Output of a DFT surrogate for possibly hypothetical materials (not calculations)

LuIr$_2$(110) (Fd-3m)/BiO$_2$(100) (C2/c) junction | ML-r2SCAN+rVV10 | interfacial dipole -0.69 eV